Estimated by a model fitted to DFT

rutile IrO2 (110)/tetragonal TaMoN (001) interface by surrogate r2SCAN+rVV10 -> W_sep 3.49 J/m^2
cubic Ge (111)/rhombohedral KHoS2 (0001) interface by surrogate r2SCAN+rVV10 -> W_sep 0.33 J/m^2
orthorhombic Ni2Ge (001)/cubic YZn (100) interface by surrogate r2SCAN+rVV10 -> W_sep 3.55 J/m^2
Fd-3m LaRh2(111) on Pm-3m MgAu(111) by surrogate r2SCAN+rVV10 -> W_sep 2.16 J/m^2